Predictions of a model fitted to DFT for materials that may not exist:

We ran ML-r2SCAN+rVV10 with HSE06 band edges on a N$_\text{Te}$ center in Cu$_2$BeSiTe$_4$ (space group I$\bar{4}$2m, No. 121) (in the growth that favours it most) (remark: further charges may be stable) and found that its E$_{form}$ (E$_F$ at midgap) is 2.86 eV.